The numbers that follow are not calculations or measurements: all are machine-learned estimates of what the specified method would give. Some random noise has been added.

With exchange and correlation described by ML-predicted r2SCAN, the energy of segregation (dopant at the optimal interface site minus dopant in the semiconductor) for In occupying one Si site at the interface of Si(001) with an overlayer of EuSi2 (remark: an idealized interface) is about -1.3 eV.
For the interface between Pd(001) and rutile-type RuO2(101) containing 3.4e14 atoms/cm² of S (remark: this method has passed no lab check, and failed one on pairs that react), the film-substrate work of separation (including relaxation, with the impurity remaining on the surface where it is more stable) at the ML-predicted r2SCAN+rVV10 level of theory is 1.15 J/m².
The predicted stepwise interstitial binding energy for an interstitial S atom bound to a dopant-vacancy complex of composition In3V in germanium (remark: all defects neutral), using ML-predicted HSE06, is about 3.68 eV.
The short answer is that the ML-predicted r2SCAN+rVV10 relaxed film-substrate work of separation for Sc(0001)/In2O3(110) (bixbyite structure) with 8.3 atoms/nm² of Cl between film and substrate (remark: this method failed a lab check: a work of adhesion's change between two substrates) is about 4.42 J/m2.
If you need the neutral-pair binding energy for the nearest-neighbour configuration of a single Cd atom replacing Ge and substitutional Sc on the Ge site in SiGe, ML-predicted HSE06 gives 0.46 eV.
The ML-predicted HSE06 value of the binding energy for substitutional N on the F site with Sn at a site normally held by Ca as its nearest neighbour in CaF2 (remark: all defects neutral) is 5.9 eV.
